# Properties predicted by machine learning for real and hypothetical materials (not first-principles results)

Task: estimate the ML-r2SCAN+rVV10 result for Sn3Cu6Cd2Mg6S14 in C2/c, no. 15.
Answer: cohesive energy 3.85 eV/atom

Q: What does ML-DFT-r2SCAN give for Mn10Al3V5Zn2 in Pmn21?
A: The cohesive energy is 3.68 eV/atom.

Task: estimate the ML-r2SCAN+rVV10 result for AlGaNi2S5 in C2/m, no. 12.
Answer: cohesive energy 4.36 eV/atom

Q: What does ML-DFT-r2SCAN give for Pd6RuNb2 in C2/m, no. 12?
A: The cohesive energy is 5.21 eV/atom.

Task: estimate the ML-DFT-r2SCAN result for BaIrAl2 in R-3m.
Answer: cohesive energy 4.74 eV/atom

Task: estimate the ML-DFT-r2SCAN result for ScHf2MoN4 in P2/m.
Answer: cohesive energy 6.85 eV/atom

Q: What does ML-DFT-r2SCAN give for Sr2Ca4MgNi3 in P-62m?
A: The cohesive energy is 2.71 eV/atom.

Task: estimate the ML-DFT-r2SCAN result for Nb2YbO4 in Pmmn, no. 59.
Answer: cohesive energy 6.70 eV/atom

Task: estimate the ML-DFT-r2SCAN result for Sn8Cu7Ca6As in C2/m, no. 12.
Answer: cohesive energy 3.59 eV/atom

Task: estimate the ML-DFT-r2SCAN result for Ga2MgN2 in P3m1, no. 156.
Answer: cohesive energy 3.98 eV/atom

Task: estimate the ML-r2SCAN+rVV10 result for Zr4CaBa3O12 in I4mm, no. 107.
Answer: cohesive energy 6.99 eV/atom

Q: What does ML-r2SCAN+rVV10 give for CuPd2Se4 in P2/m?
A: The cohesive energy is 3.67 eV/atom.

Q: What does ML-DFT-r2SCAN give for Ca2Pd4AuSn3 in P-4m2?
A: The cohesive energy is 4.02 eV/atom.

Q: What does ML-DFT-r2SCAN give for SrCa6Si3Sn2Pt18 in C2/m, no. 12?
A: The cohesive energy is 5.49 eV/atom.

Task: estimate the ML-DFT-r2SCAN result for AgCuAs2Se4 in C2/c.
Answer: cohesive energy 2.93 eV/atom

Q: What does ML-DFT-r2SCAN give for C5Ir2Co7 in P-6m2, no. 187?
A: The cohesive energy is 5.83 eV/atom.

Task: estimate the ML-DFT-r2SCAN result for Co3PdSr4 in P3121, no. 152.
Answer: cohesive energy 3.17 eV/atom

Task: estimate the ML-r2SCAN+rVV10 result for ReMn3C4 in Pmmm, no. 47.
Answer: cohesive energy 6.12 eV/atom

Task: estimate the ML-DFT-r2SCAN result for WHfB2 in Amm2, no. 38.
Answer: cohesive energy 7.46 eV/atom

Q: What does ML-r2SCAN+rVV10 give for AlLaLuTl3Cl18 in P21212, no. 18?
A: The cohesive energy is 3.42 eV/atom.

Q: What does ML-DFT-r2SCAN give for Ti3Ge5Si2O20 in Cmm2, no. 35?
A: The cohesive energy is 5.80 eV/atom.

Task: estimate the ML-r2SCAN+rVV10 result for GaPaK6Se7 in P-1, no. 2.
Answer: cohesive energy 3.70 eV/atom

Q: What does ML-DFT-r2SCAN give for NiGa2SiO6 in R3?
A: The cohesive energy is 5.36 eV/atom.

Task: estimate the ML-r2SCAN+rVV10 result for Zn(BiF4)2 in C2/c.
Answer: cohesive energy 3.87 eV/atom

Q: What does ML-DFT-r2SCAN give for AlScPd2 in Fm-3m, no. 225?
A: The cohesive energy is 4.93 eV/atom.

Task: estimate the ML-DFT-r2SCAN result for NbAl3O6 in R-3m, no. 166.
Answer: cohesive energy 6.40 eV/atom

Q: What does ML-DFT-r2SCAN give for Ga3Ni4MgCa2 in P-4m2, no. 115?
A: The cohesive energy is 3.69 eV/atom.

Q: What does ML-DFT-r2SCAN give for WLuB4 in Pbam, no. 55?
A: The cohesive energy is 6.80 eV/atom.

Task: estimate the ML-r2SCAN+rVV10 result for Sn3Nb2C in P-3m1, no. 164.
Answer: cohesive energy 5.52 eV/atom

Task: estimate the ML-DFT-r2SCAN result for Pb4Ni2Rh in R-3m, no. 166.
Answer: cohesive energy 3.70 eV/atom

Task: estimate the ML-r2SCAN+rVV10 result for ScPO3 in P6322, no. 182.
Answer: cohesive energy 6.07 eV/atom

Task: estimate the ML-r2SCAN+rVV10 result for PtTaAsS6 in P312.
Answer: cohesive energy 4.57 eV/atom